Machine-learning estimates, not calculations

According to ML-r2SCAN+rVV10, orthorhombic Y₄C₅(110)/tetragonal CoPt(001) has a separation work of 3.07 J/m^2.
At the ML-r2SCAN+rVV10 level, orthorhombic Ti₃B₄(001)/WC-type ZrTe(11-20) shows a separation work of 2.02 J/m^2.
According to ML-r2SCAN+rVV10, Pm-3m SrTiO3(110) on Fm-3m LiF(100) has a separation work of 0.4 J/m^2.
According to ML-r2SCAN+rVV10, P6/mmm LaGa2(10-12) on P63/mcm Y5Si3(10-10) has a separation work of 2.21 J/m^2.